Predictions of a model fitted to DFT:

| crystal | space group | system | method | result |
|---|---|---|---|---|
| Be2SnSiSb4 | I-4, #82 | at T = 300 K | ML-DFT-r2SCAN | lattice thermal conductivity κ_pure of isotopically pure material 29.4 W m-1 K-1 |
| VO(PO4) | Cc | - | ML-DFT-r2SCAN | directionally averaged lattice thermal conductivity κ_l at 300 K for a monoisotopic composition (Peierls–Boltzmann equation, r2SCAN) 5.3 W m-1 K-1 |
| La3CoSiS7 | P63 | - | ML-DFT-r2SCAN | directionally averaged lattice thermal conductivity κ_l at 300 K for a monoisotopic composition (Peierls–Boltzmann equation, r2SCAN) 1.81 W m-1 K-1 |
| Zn2Sn2Sb3As | C2, #5 | - | ML-DFT-r2SCAN | directionally averaged lattice thermal conductivity κ_l at 300 K for a monoisotopic composition (Peierls–Boltzmann equation, r2SCAN) 11.0 W m-1 K-1 |
| ordered PbAs0.25P0.75 | R-3, #148 | - | ML-r²SCAN+rVV10 | directionally averaged lattice thermal conductivity κ_l at 300 K for a monoisotopic composition (Peierls–Boltzmann equation, r2SCAN) 1.47 W m-1 K-1 |
| Ca3SiO | Pnma | - | ML-DFT-r2SCAN | directionally averaged lattice thermal conductivity κ_l at 300 K for a monoisotopic composition (Peierls–Boltzmann equation, r2SCAN) 3.7 W m-1 K-1 |
| GdFe3V4O16 | C222, #21 | at T = 300 K | ML-DFT-r2SCAN | lattice thermal conductivity κ_pure of isotopically pure material 4.0 W m-1 K-1 |
| Mg6TlAs3C3O20 | Fd-3m, #227 | temperature: 300 | ML-DFT-r2SCAN | directionally averaged lattice thermal conductivity κ_l at 300 K for a monoisotopic composition (Peierls–Boltzmann equation, r2SCAN) 2.96 W m-1 K-1 |
| ordered In0.75Al1.25O3 | R3, #146 | temperature: 300 | ML-DFT-r2SCAN | directionally averaged lattice thermal conductivity κ_l at 300 K for a monoisotopic composition (Peierls–Boltzmann equation, r2SCAN) 8.8 W m-1 K-1 |
| IrP3O9 | P-1 | at 300 K | ML-DFT-r2SCAN | lattice thermal conductivity κ_pure of isotopically pure material 5.5 W m-1 K-1 |
| TlIn3P4 | P-43m, #215 | temperature: 300 | ML-r²SCAN+rVV10 | directionally averaged lattice thermal conductivity κ_l at 300 K for a monoisotopic composition (Peierls–Boltzmann equation, r2SCAN) 23.8 W m-1 K-1 |
| Rb3YTa2O8 | P-3m1, #164 | - | ML-DFT-r2SCAN | directionally averaged lattice thermal conductivity κ_l at 300 K for a monoisotopic composition (Peierls–Boltzmann equation, r2SCAN) 1.06 W m-1 K-1 |
| barium tellurite | P21/m, #11 | at T = 300 K | ML-DFT-r2SCAN | lattice thermal conductivity κ_pure of isotopically pure material 1.52 W m-1 K-1 |
| NaAsTeO6 | P312 | at 300 K | ML-DFT-r2SCAN | lattice thermal conductivity κ_pure of isotopically pure material 11.1 W m-1 K-1 |
| CdIn2SnP4 | Pmn21, #31 | temperature: 300 | ML-r²SCAN+rVV10 | directionally averaged lattice thermal conductivity κ_l at 300 K for a monoisotopic composition (Peierls–Boltzmann equation, r2SCAN) 25.6 W m-1 K-1 |
| CsLaS2 | P63/mmc, #194 | - | ML-DFT-r2SCAN | directionally averaged lattice thermal conductivity κ_l at 300 K for a monoisotopic composition (Peierls–Boltzmann equation, r2SCAN) 2.71 W m-1 K-1 |
| CaLa2Se4 | I-42d, #122 | - | ML-r²SCAN+rVV10 | directionally averaged lattice thermal conductivity κ_l at 300 K for a monoisotopic composition (Peierls–Boltzmann equation, r2SCAN) 1.51 W m-1 K-1 |
| AgCrO4 | Pnma, #62 | temperature: 300 | ML-DFT-r2SCAN | directionally averaged lattice thermal conductivity κ_l at 300 K for a monoisotopic composition (Peierls–Boltzmann equation, r2SCAN) 1.61 W m-1 K-1 |
| Na4Sc3InGe8O24 | P2, #3 | - | ML-DFT-r2SCAN | directionally averaged lattice thermal conductivity κ_l at 300 K for a monoisotopic composition (Peierls–Boltzmann equation, r2SCAN) 2.35 W m-1 K-1 |
| Na3Lu5Ag2O10 | R-3m, #166 | at T = 300 K | ML-DFT-r2SCAN | lattice thermal conductivity κ_pure of isotopically pure material 5.2 W m-1 K-1 |
| La2Sb4O13 | C2/c, #15 | at T = 300 K | ML-DFT-r2SCAN | lattice thermal conductivity κ_pure of isotopically pure material 5.8 W m-1 K-1 |
| cadmium orthogermanate | I-42m, #121 | - | ML-r²SCAN+rVV10 | directionally averaged lattice thermal conductivity κ_l at 300 K for a monoisotopic composition (Peierls–Boltzmann equation, r2SCAN) 4.2 W m-1 K-1 |
| Na2HfS3 | Cmcm, #63 | - | ML-r²SCAN+rVV10 | directionally averaged lattice thermal conductivity κ_l at 300 K for a monoisotopic composition (Peierls–Boltzmann equation, r2SCAN) 1.88 W m-1 K-1 |
| FrCuAu2S2 | C2/m, #12 | at T = 300 K | ML-r²SCAN+rVV10 | lattice thermal conductivity κ_pure of isotopically pure material 0.81 W m-1 K-1 |